Rough figures, taken from calculations and perturbed at random

## β-Ga2O3, single Fe atom replacing Ga next to one S atom in place of a host O atom
approximate HSE06 results
remark: Fe_Ga–S_O(+4) may not be converged
transition level above valence band (+4/+2): 1.32 eV

## 4H-SiC, nearest-neighbour pair of C at a site normally held by Si and F substituting for C
approximate HSE06 results
thermodynamic +3/+2 level above the valence band: 0.29 eV

## crystalline InGaZnO4, with Ga and Zn ordered in rows, Li on Zn's site next to N on O's site
approximate HSE06 results
remark: Li_Zn–N_O(+4) has rearranged away from the named sites; Li_Zn–N_O(+4) may not be converged
position of the +4/+3 level above the VBM: 0.38 eV

## zircon-type ZrSiO4, La replacing a Zr atom paired with a H_i interstitial
approximate HSE06 results
energy of the 0/-2 transition above the valence band top: 4.32 eV

## Hf0.5Zr0.5O2 in hafnia's polar orthorhombic form, with Hf and Zr in alternate (001) planes, Y on Zr's site next to a vacancy of O
approximate HSE06 results
thermodynamic charge transition level (-1/-3) from the valence band: 5.97 eV

## α-Al2O3, Mg at an Al site beside C at an O site
approximate HSE06 results
remark: C_O–Mg_Al(-3) has rearranged away from the named sites
(-2/-3) level measured from the valence band maximum: 4.89 eV

## monoclinic HfO2 (P21/c), Si on Hf's site next to Si on Hf's site
approximate HSE06 results
0/-2 thermodynamic level (from VBM): 4.61 eV

## β-Si3N4, O substituting for N
approximate HSE06 results
remark: the host may rearrange around O_N(-1); the host may rearrange around O_N(-3); some electrons of O_N(-3) may be the host's own
E(-1/-3) − E_VBM: 5.5 eV

## rutile TiO2 (P42/mnm), F on O's site next to Nb on Ti's site
approximate HSE06 results
remark: sensitive to the host's soft mode
location of ε(+2/+1) above the valence band edge: 3.37 eV

## cubic Y2O3, one Si atom in place of a host Y atom next to one Si atom in place of a host Y atom
approximate HSE06 results
remark: the host may rearrange around Si_Y–Si_Y(0)
position of the +2/0 level above the VBM: 4.27 eV

## low quartz (SiO2), complex of C occupying one O site and N at a site normally held by O at nearest-neighbour separation
approximate HSE06 results
remark: C_O–N_O(+3) may not be converged; the host may rearrange around C_O–N_O(+3)
+3/+1 thermodynamic level (from VBM): 1.55 eV

## diamond, Sn on the C sublattice and the As-on-C substitution side by side
approximate HSE06 results
remark: As_C–Sn_C(0) may not be converged; As_C–Sn_C(-1) may not be converged; at or just beyond a band edge in HSE06
transition level above valence band (0/-1): 5.71 eV

## m-ZrO2, substitutional germanium on the zirconium sublattice next to tantalum at a zirconium site
approximate HSE06 results
remark: some electrons of Ge_Zr–Ta_Zr(-2) may be the host's own
ε(-1/-2) above the valence band maximum: 4.78 eV

## bulk 2H-MoS2, interstitial H atom next to the Ta-on-Mo substitution
approximate HSE06 results
transition level for 0/-1 relative to the VBM: 1.01 eV

## bixbyite Sc2O3, F substituting for O next to Zr at a Sc site
approximate HSE06 results
+2/+1 level relative to the VBM: 4.78 eV

## tetragonal rutile SnO2, F_O-V_O pair
approximate HSE06 results
thermodynamic +3/+1 level above the valence band: 1.76 eV